* PtHfO4 in P-421m: ML-HSE predicted band gap 2.79 eV
* FeUO4F in C2/m: ML-HSE predicted band gap 3.37 eV